| compound | functional | remark | eWF [eV] |
|---|---|---|---|
| CoPb/amorphous HfO<sub>2</sub> | ML-r²SCAN | a learned potential made the glass; this method failed a lab check | 4.21 |
| crystalline HfTiN<sub>2</sub>/amorphous ZrO<sub>2</sub> | ML-r²SCAN | a learned potential made the glass; this method failed a lab check | 3.54 |
| Ti<sub>3</sub>Lu/amorphous SiO<sub>2</sub> | ML-r²SCAN | a learned potential made the glass; this method failed a lab check | 3.40 |
| Cu<sub>3</sub>Sc/amorphous Al<sub>2</sub>O<sub>3</sub> | ML-r²SCAN | a learned potential made the glass; this method failed a lab check | 3.70 |
| crystalline Zr<sub>3</sub>WN<sub>4</sub>/amorphous SiO<sub>2</sub> | ML-r²SCAN | a learned potential made the glass; this method failed a lab check | 4.26 |
| crystalline Ti<sub>3</sub>AlN<sub>4</sub>/amorphous HfSiO<sub>4</sub> | ML-r²SCAN | a learned potential made the glass; this method failed a lab check | 3.85 |
| Bi<sub>3</sub>Ga/amorphous ZrO<sub>2</sub> | ML-r²SCAN | a learned potential made the glass; this method failed a lab check | 4.24 |
| Ti3Nb on amorphous Al2O3 with 2 O/nm² between them | ML-r²SCAN | a learned potential made the glass; this method failed a lab check | 3.77 |
| crystalline MoNbC<sub>2</sub>/amorphous SiO<sub>2</sub> | ML-r²SCAN | a learned potential made the glass; this method failed a lab check | 4.16 |
| RhBi/amorphous ZrO<sub>2</sub>, with 7 O/nm² at the interface | ML-r²SCAN | a learned potential made the glass; this method failed a lab check | 5.26 |
| Si3Ni on amorphous HfO2 | ML-r²SCAN | a learned potential made the glass; this method failed a lab check | 3.75 |
| crystalline Tc<sub>3</sub>ScMn<sub>4</sub>/amorphous HfSiO<sub>4</sub> | ML-r²SCAN | a learned potential made the glass; this method failed a lab check | 4.10 |
| Y<sub>3</sub>Ag/amorphous SiO<sub>2</sub> | ML-r²SCAN | a learned potential made the glass; this method failed a lab check | 3.26 |
| V3Ta on amorphous Al2O3 with 2 O/nm² between them | ML-r²SCAN | a learned potential made the glass; this method failed a lab check | 3.89 |
| crystalline Ti3ZrC4 on amorphous ZrO2 | ML-r²SCAN | a learned potential made the glass; this method failed a lab check | 4.57 |
| GaTa/amorphous Al<sub>2</sub>O<sub>3</sub> | ML-r²SCAN | a learned potential made the glass; this method failed a lab check | 4.14 |
| crystalline NbTi/amorphous ZrO<sub>2</sub>, with 4.5 O/nm² at the interface | ML-r²SCAN | a learned potential made the glass; this method failed a lab check | 3.64 |
| crystalline RuW/amorphous ZrO<sub>2</sub> | ML-r²SCAN | a learned potential made the glass; this method failed a lab check | 4.14 |
| crystalline Hf<sub>3</sub>YN<sub>4</sub>/amorphous HfSiO<sub>4</sub> | ML-r²SCAN | a learned potential made the glass; this method failed a lab check | 4.51 |
| Tl<sub>3</sub>Ni/amorphous HfSiO<sub>4</sub> | ML-r²SCAN | a learned potential made the glass; this method failed a lab check | 4.04 |
| largely disordered CrHf/amorphous Al<sub>2</sub>O<sub>3</sub> | ML-r²SCAN | a learned potential made the glass; this method failed a lab check | 3.53 |
| Hf3Ni on amorphous SiO2 | ML-r²SCAN | a learned potential made the glass; this method failed a lab check | 3.68 |
| crystalline TcW on amorphous ZrO2 | ML-r²SCAN | a learned potential made the glass; this method failed a lab check | 4.09 |
| Ta<sub>3</sub>La/amorphous Al<sub>2</sub>O<sub>3</sub> | ML-r²SCAN | a learned potential made the glass; this method failed a lab check | 3.41 |
| SiTa on amorphous SiO2 | ML-r²SCAN | a learned potential made the glass; this method failed a lab check | 4.31 |
| W<sub>3</sub>Pb/amorphous Al<sub>2</sub>O<sub>3</sub> | ML-r²SCAN | a learned potential made the glass; this method failed a lab check | 4.38 |
| crystalline Tc<sub>3</sub>Ta/amorphous HfO<sub>2</sub>, with 4.5 O/nm² at the interface | ML-r²SCAN | a learned potential made the glass; this method failed a lab check | 4.40 |
| CoMo/amorphous ZrO<sub>2</sub>, with 7 O/nm² at the interface | ML-r²SCAN | a learned potential made the glass; this method failed a lab check | 4.71 |
| Ti<sub>3</sub>La/amorphous SiO<sub>2</sub> | ML-r²SCAN | a learned potential made the glass; this method failed a lab check | 3.16 |
| crystalline Al<sub>3</sub>Ta/amorphous ZrO<sub>2</sub> | ML-r²SCAN | a learned potential made the glass; this method failed a lab check | 3.67 |
| Sb<sub>3</sub>Pt/amorphous ZrO<sub>2</sub>, with 4.5 O/nm² at the interface | ML-r²SCAN | a learned potential made the glass; this method failed a lab check | 5.06 |
| largely disordered Pb<sub>3</sub>Ru/amorphous ZrO<sub>2</sub>, with 7 O/nm² at the interface | ML-r²SCAN | a learned potential made the glass; this method failed a lab check | 4.67 |